# A fitted model's guesses for possibly hypothetical materials (not first-principles results)

## face-centered cubic Rh(111)/β-Zr2N2S(0001) interface
ML-r²SCAN+rVV10 with HSE06 band edges results
remark: this method failed a lab check
E_c − E_F at the interface: 0.17 eV

## Ba in W at 800 K
ML-r²SCAN results
free energy of grain boundary segregation: -3.06 eV

## tetragonal HfTi2O6 (space group I41/amd)
ML-r²SCAN and HSE06 results
static relative permittivity: 42.4

## tetragonal ordered Cd0.8Zn0.2O (space group I4), Cd self-interstitial (Cd_i), Δμ at the growth limit of lowest defect ΔH_f
ML-r²SCAN with HSE06 band edges results
remark: further charges may be stable
E_form (E_F at midgap): 1.05 eV

## Sc2MoRu3 (space group R-3m), (10-11) surface
an ML model of the study of adsorption in HSE06 (starting from r²SCAN's structures) results
ΔE_H* (HSE06): -0.88 eV

## monoclinic Ba2AgO (space group P21/c)
ML-r²SCAN+rVV10 results
bulk modulus K: 33.6 GPa

## Al3Lu/SiO2
ML-r²SCAN results
remark: a learned potential made the glass
unrelaxed interfacial separation energy per unit area: 1.38 J/m^2

## Nd2Pt8As (space group Amm2)
ML-r²SCAN results
plasma energy ħω_p: 3.47 eV

## tetragonal Zr2Mn2Ga6CuPt3 (space group P-4m2)
ML-r²SCAN results
plasma energy ħω_p: 2.90 eV

## Si-Ti-Sc-O glass (cation ratio Si:Ti:Sc = 49:29:22)
an ML model of a learned potential results
density (d): 2.96 g/cc

## monoclinic ordered NbSI0.5Br0.5 (space group Cm)
ML-HSE results
estimated energy band gap: 0.91 eV

## lithium-arsenic-tellurium-sulfur glass (17 at.% Li, 25 at.% As, 54 at.% Te and 4 at.% S)
ML-r²SCAN+rVV10 results
remark: a learned potential made the glass
energy of formation from the elements: -0.10 eV/atom